Estimated by a model fitted to DFT

surrogate r2SCAN+rVV10 run on FeP2(010) on InP(110) finished: work of separation per unit area = 1.07 J/m2
surrogate r2SCAN+rVV10 run on Ag(100) on CaZn2As2(10-11) (remark: this method failed a lab check: work of separation) finished: work of separation per unit area = 1.02 J/m2
surrogate r2SCAN+rVV10 run on I4/mmm BaO2(110) on I-42d AgGaSe2(110) finished: work of separation per unit area = 0.39 J/m2
surrogate r2SCAN+rVV10 run on Li(111) on Y2C3(110) finished: work of separation per unit area = 1.69 J/m2
surrogate r2SCAN+rVV10 run on ZrTe2(0001) on TiSe(10-10) finished: work of separation per unit area = 0.34 J/m2
surrogate r2SCAN+rVV10 run on PdGa(100) on Ba3SnO(100) finished: work of separation per unit area = 1.65 J/m2
surrogate r2SCAN+rVV10 run on TiB(001) on Ac(100) finished: work of separation per unit area = 2.32 J/m2
surrogate r2SCAN+rVV10 run on PtSn(10-10) on PtSi(101) finished: work of separation per unit area = 1.83 J/m2